Surrogate-model predictions

4H-SiC (P63mc), nearest-neighbor pair of a K interstitial and substitutional N on the C sublattice by ML-HSE06 → binding energy evaluated at the conduction band's bottom 0.43 eV
α-quartz SiO2, N_i defect with an extra F atom between lattice sites as its nearest neighbour by ML-estimated HSE06 → neutral complex dissociation energy 3.17 eV
monoclinic ZrO2, nearest-neighbour pair of the Sn-on-Zr substitution and a single Ba atom replacing Zr by ML-predicted HSE06 → neutral complex dissociation energy 0.69 eV
diamond cubic Si, nearest-neighbor pair of S in place of one Si atom and Co in place of one Si atom by ML-predicted HSE06 → binding energy when E_F lies at mid-gap 1.58 eV